{"formula": "Sr (0001) [P6_3/mmc] contact on NaCoF3 (110) [Pm-3m]", "xc": "ML-r2SCAN+rVV10 with HSE06 band edges", "remark": "this method failed a lab check", "φ_Bn [eV]": 1.5}
{"formula": "NbN (10-10) [P-6m2] contact on LaAlO3 (100) [Pm-3m], lattice match 2", "xc": "ML-r2SCAN+rVV10 with HSE06 band edges", "remark": "this method failed a lab check", "φ_Bn [eV]": 1.7}
{"formula": "MnIr (110) [P4/mmm] contact on HfO2 (011) [Pbca]", "xc": "ML-r2SCAN+rVV10 with HSE06 band edges", "remark": "this method failed a lab check", "φ_Bn [eV]": 2.4}
{"formula": "Nb3Pt (110) [Pm-3n] contact on CdTe (110) [F-43m]", "xc": "ML-r2SCAN+rVV10 with HSE06 band edges", "remark": "this method failed a lab check", "φ_Bn [eV]": 0.1}
{"formula": "Fe3Al2Si4 (001) [Cmcm] contact on Ag3PSe4 (110) [Pmn2_1]", "xc": "ML-r2SCAN+rVV10 with HSE06 band edges", "remark": "this method failed a lab check", "φ_Bn [eV]": 0.7}
{"formula": "CrB4 (101) [Pnnm] contact on SnO (001) [P4/nmm]", "xc": "ML-r2SCAN+rVV10 with HSE06 band edges", "remark": "this method failed a lab check", "φ_Bn [eV]": -0.2}
{"formula": "V5Si3 (101) [I4/mcm] contact on HfSiO4 (110) [I4_1/amd]", "xc": "ML-r2SCAN+rVV10 with HSE06 band edges", "remark": "this method failed a lab check", "φ_Bn [eV]": 2.2}
{"formula": "P4/mbm YB4(100) on P-4m2 InGaP2(100) [zincblende (110)]", "xc": "ML-r2SCAN+rVV10 with HSE06 band edges", "remark": "this method failed a lab check", "φ_Bn [eV]": 0.8}
{"formula": "BaAg5 (11-21) [P6/mmm] contact on CaCd2Sb2 (0001) [P-3m1]", "xc": "ML-r2SCAN+rVV10 with HSE06 band edges", "remark": "this method failed a lab check", "φ_Bn [eV]": 0.5}
{"formula": "Ni3S2 (01-12) [R32] contact on CaF2 (110) [Fm-3m]", "xc": "ML-r2SCAN+rVV10 with HSE06 band edges", "remark": "this method failed a lab check", "φ_Bn [eV]": 3.9}
{"formula": "I41md TaP(001) on I-42d ZnSiAs2(110)", "xc": "ML-r2SCAN+rVV10 with HSE06 band edges", "remark": "this method failed a lab check", "φ_Bn [eV]": 1.1}
{"formula": "Fm-3m Au(100) on P-3m1 SnS2(0001)", "xc": "ML-r2SCAN+rVV10 with HSE06 band edges", "remark": "this method failed a lab check", "φ_Bn [eV]": 0.3}
{"formula": "Im-3m Na(110) on Cc Cu2GeSe3(010)", "xc": "ML-r2SCAN+rVV10 with HSE06 band edges", "remark": "this method failed a lab check", "φ_Bn [eV]": -0.2}
{"formula": "Al (111) [Fm-3m] contact on FeGa3 (001) [P4_2/mnm]", "xc": "ML-r2SCAN+rVV10 with HSE06 band edges", "remark": "this method failed a lab check", "φ_Bn [eV]": 0.4}
{"formula": "Au (111) [Fm-3m] contact on InSb (110) [F-43m]", "xc": "ML-r2SCAN+rVV10 with HSE06 band edges", "remark": "this method failed a lab check", "φ_Bn [eV]": -0.2}
{"formula": "Cu (111) [Fm-3m] contact on CaZn2As2 (0001) [P-3m1]", "xc": "ML-r2SCAN+rVV10 with HSE06 band edges", "remark": "this method failed a lab check", "φ_Bn [eV]": 0.8}